Values estimated by a neural network for real and hypothetical materials (not first-principles results).

Calculations on La₆NbSb₂O₁₅ in No. 166 with ML-r²SCAN yield a Debye characteristic temperature of 389 K.